Surrogate-model predictions

crystal, method, remark, result
scheelite HfGeO₄(001)/cubic Tl₂PtCl₆(111) stack, ML-estimated r2SCAN+rVV10, -, separation work 0.29 J/m2
cubic TaN(100)/tetragonal V₈N(100) stack, ML-estimated r2SCAN+rVV10, -, separation work 4.24 J/m2
tetragonal CuAlS₂(101)/trigonal Pr₂O₂Se(011̄1) stack, ML-estimated r2SCAN+rVV10, -, separation work 0.73 J/m2
Pm-3n V3Sb(100) on R-3c GaF3(10-14), ML-estimated r2SCAN+rVV10, this method failed a lab check: work of separation, separation work 1.87 J/m2
cubic LaS(100)/full-Heusler Co₂MnGe(110) stack, ML-estimated r2SCAN+rVV10, -, separation work 1.98 J/m2
cubic Nb₃Sn(111)/trigonal Li₂CeP₂(0001) stack, ML-estimated r2SCAN+rVV10, this method failed a lab check: work of separation, separation work 2.25 J/m2
tetragonal MoSi₂(101)/orthorhombic Sr₂PdO₃(101) stack, ML-estimated r2SCAN+rVV10, this method failed a lab check: work of separation, separation work 0.93 J/m2
R-3c LaCuO3(01-12) on P63/mmc Nb2AlC(0001), ML-estimated r2SCAN+rVV10, -, separation work 6.97 J/m2
film of Pt(111) on TiSi(110) (FeB type), ML-estimated r2SCAN+rVV10, "this method has passed no lab check, and failed one on pairs that react", ideal work of separation (W_sep) 4.27 J/m2
hexagonal YSi₂(101̄0)/tetragonal Zr₂Ni(101) stack, ML-estimated r2SCAN+rVV10, -, separation work 3.53 J/m2
monoclinic ZnSiO₃(100)/corundum-type Mg₄Nb₂O₉(0001) stack, ML-estimated r2SCAN+rVV10, -, separation work 2.27 J/m2
B2 LiTl(110)/monoclinic V₂O₅(001) stack, ML-estimated r2SCAN+rVV10, this method failed a lab check: work of separation, separation work 1.96 J/m2
cubic HfRu(110)/B1 ErAs(100) stack, ML-estimated r2SCAN+rVV10, -, separation work 2.33 J/m2
cubic ZnSe(110)/B1 NaH(100) stack, ML-estimated r2SCAN+rVV10, -, separation work 0.49 J/m2
trigonal SnSe₂(0001)/tetragonal Sr₂TiO₄(001) stack, ML-estimated r2SCAN+rVV10, -, separation work 0.41 J/m2
orthorhombic CuTe(001)/marcasite-type NiSb₂(010) stack, ML-estimated r2SCAN+rVV10, -, separation work 0.36 J/m2
F-43m ScPdSb(110) on F-43m CdTe(110), ML-estimated r2SCAN+rVV10, -, separation work 1.49 J/m2
P63/mmc AuSn(10-11) on P42/mnm MgSb2O6(100), ML-estimated r2SCAN+rVV10, this method failed a lab check: work of separation, separation work 1.25 J/m2
hexagonal NbN(101̄0)/hexagonal MoSe₂(0001) stack, ML-estimated r2SCAN+rVV10, this method failed a lab check: work of separation, separation work 0.44 J/m2
Pm-3m LaMg(100) on I4/mcm CoSn2(101), ML-estimated r2SCAN+rVV10, -, separation work 2.31 J/m2
tetragonal Hf₃Te₂(001)/rhombohedral Sr₂NI(101̄4) stack, ML-estimated r2SCAN+rVV10, this method failed a lab check: work of separation, separation work 0.38 J/m2
tetragonal Cu₂ZnGeSe₄(101)/SiO₂(100) [P4₁2₁2] stack, ML-estimated r2SCAN+rVV10, -, separation work 1.61 J/m2
B1 NaH(100)/tetragonal AgTcO₄(001) stack, ML-estimated r2SCAN+rVV10, -, separation work 0.45 J/m2
cubic BaSnO₃(100)/cuprite Cu₂O(110) stack, ML-estimated r2SCAN+rVV10, -, separation work 1.86 J/m2
Pm-3m Ni3Ge(111) on Pm-3m TbZn(100), ML-estimated r2SCAN+rVV10, -, separation work 3.44 J/m2
rhombohedral Ga₂O₃(011̄2)/rhombohedral Fe₂O₃(011̄2) stack, ML-estimated r2SCAN+rVV10, -, separation work 3.18 J/m2
D0a Cu₃Al(021)/orthorhombic Ru₂Si(001) stack, ML-estimated r2SCAN+rVV10, -, separation work 4.02 J/m2
Pbcn Mo2C(111) on P4/mmm NbRu(101), ML-estimated r2SCAN+rVV10, -, separation work 4.63 J/m2
orthorhombic Sc₂Se₃(001)/cubic SnTe(110) stack, ML-estimated r2SCAN+rVV10, -, separation work 0.49 J/m2
tetragonal TiAlN₂(001) [rock salt (100)]/CsCl-type HoRh(100) stack, ML-estimated r2SCAN+rVV10, -, separation work 3.28 J/m2
α-Ti₃AlC₂(0001)/cubic Rb₂Se(111) stack, ML-estimated r2SCAN+rVV10, this method failed a lab check: work of separation, separation work 0.57 J/m2
orthorhombic YSi(010)/cubic Mg₂Si(111) stack, ML-estimated r2SCAN+rVV10, this method failed a lab check: work of separation, separation work 1.47 J/m2